Machine-learning estimates, not calculations

Formula & Method & Remark & Result \\
\hline
P21/c NdCuS2(001) on P-3m1 HfS2(0001) & ML-predicted r2SCAN+rVV10 & - & work of separation per unit area 0.3 J/m² \\
F-43m BP(100) on P4_32_12 ZnP2(001) & ML-predicted r2SCAN+rVV10 & - & work of separation per unit area 1.6 J/m² \\
Fd-3m Co3O4(100) on Pbca ZnSb(100) & ML-predicted r2SCAN+rVV10 & - & work of separation per unit area 2.2 J/m² \\
P63/mmc Os(10-11) on P63/mmc ZrNi3(10-10) & ML-predicted r2SCAN+rVV10 & - & work of separation per unit area 5.4 J/m² \\
Fm-3m ScSb(100) on Cmcm YSi(111) & ML-predicted r2SCAN+rVV10 & - & work of separation per unit area 1.3 J/m² \\
Pm-3m Sc3InN(111) on Fm-3m Ag(111) & ML-predicted r2SCAN+rVV10 & - & work of separation per unit area 2.4 J/m² \\
P-62m Pd2Si(10-10) on Fddd InOF(011) & ML-predicted r2SCAN+rVV10 & this method failed a lab check: work of separation & work of separation per unit area 1.4 J/m² \\
Fd-3m MgAl2O4(100) on R-3m NaYS2(10-14) & ML-predicted r2SCAN+rVV10 & - & work of separation per unit area 1.4 J/m² \\
P4/mmm FePt(001) on P4/mmm NbRu(111) & ML-predicted r2SCAN+rVV10 & - & work of separation per unit area 4.8 J/m² \\
P6_3/mmc Sr(10-10) on P2_13 RhSi(110) & ML-predicted r2SCAN+rVV10 & - & work of separation per unit area 2.2 J/m² \\
Fm-3m CeO2(111) on P4/nmm SnO(001) & ML-predicted r2SCAN+rVV10 & - & work of separation per unit area 0.3 J/m² \\
I4/mcm Mo2B(101) on R-3m CaCN2(01-12) & ML-predicted r2SCAN+rVV10 & this method failed a lab check: work of separation & work of separation per unit area 1.5 J/m² \\
Pa-3 PdSb2(100) on Im-3m Mo(110) & ML-predicted r2SCAN+rVV10 & - & work of separation per unit area 2.6 J/m² \\
P6_3/mmc MnAs(10-10) on P-4m2 AlInAs2(001) [zincblende (100)] & ML-predicted r2SCAN+rVV10 & this method failed a lab check: work of separation & work of separation per unit area 0.9 J/m² \\
K(110) on a Ta-terminated Ta2N(0001) (ε-Fe2N structure) substrate & ML-predicted r2SCAN+rVV10 & this method has passed no lab check, and failed one on pairs that react & interface separation energy 1.2 J/m² \\
Pnma NiGe(001) on P-6m2 ZrTe(11-20) & ML-predicted r2SCAN+rVV10 & - & work of separation per unit area 1.8 J/m² \\
Fm-3m TiC(100) on P213 RhSi(110) & ML-predicted r2SCAN+rVV10 & - & work of separation per unit area 2.3 J/m² \\
P6_3/mcm Zr5Si3(0001) on P6_3/mmc Tc(0001) & ML-predicted r2SCAN+rVV10 & - & work of separation per unit area 4.3 J/m² \\
Imma Ca3GeO(121) on P-3m1 MgBr2(0001) & ML-predicted r2SCAN+rVV10 & - & work of separation per unit area 0.4 J/m² \\
Fm-3m Al(111) on P-3m1 MgBe2N2(0001) & ML-predicted r2SCAN+rVV10 & this method failed a lab check: work of separation & work of separation per unit area 0.9 J/m² \\
I4/mcm Mo5Si3(110) on I4/mcm Nb5Si3(110) & ML-predicted r2SCAN+rVV10 & - & work of separation per unit area 5.6 J/m² \\
Ir(001) on a MgB-terminated MgB2(10−14) (aluminium diboride structure) substrate & ML-predicted r2SCAN+rVV10 & this method has passed no lab check, and failed one on pairs that react & interface separation energy 4.2 J/m² \\
Pbcn W2C(010) on Fm-3m Pb(100) & ML-predicted r2SCAN+rVV10 & - & work of separation per unit area 2.3 J/m² \\
I222 Ag2BaSnSe4(001) on R-3m BaGeF6(10-10) & ML-predicted r2SCAN+rVV10 & - & work of separation per unit area 0.5 J/m² \\
Pm-3m Pd3Sn(110) on Pnma CaSnO3(100) & ML-predicted r2SCAN+rVV10 & this method failed a lab check: work of separation & work of separation per unit area 1.7 J/m² \\
Pm-3m SrZrO3(100) on P4/nmm BiOF(001) & ML-predicted r2SCAN+rVV10 & - & work of separation per unit area 0.9 J/m² \\
P6_3/mmc Ti2GaN(0001) on P4/mbm V3B2(110) & ML-predicted r2SCAN+rVV10 & - & work of separation per unit area 5.6 J/m² \\
P6_3/mmc Ti3AlC2(0001) on Pm-3m HoHg(110) & ML-predicted r2SCAN+rVV10 & - & work of separation per unit area 3 J/m² \\
P63/mmc Os(10-11) on P63/mmc Na3P(0001) & ML-predicted r2SCAN+rVV10 & this method failed a lab check: work of separation & work of separation per unit area 1.9 J/m² \\
Fm-3m NaI(100) on F-43m GaSb(110) & ML-predicted r2SCAN+rVV10 & - & work of separation per unit area 0.2 J/m² \\
P-6m2 NbN(10-12) on P6222 NbSi2(0001) & ML-predicted r2SCAN+rVV10 & - & work of separation per unit area 3.6 J/m² \\
P6_3/mmc Zn(0001) on Fm-3m SnTe(100) & ML-predicted r2SCAN+rVV10 & this method failed a lab check: work of separation & work of separation per unit area 0.7 J/m² \\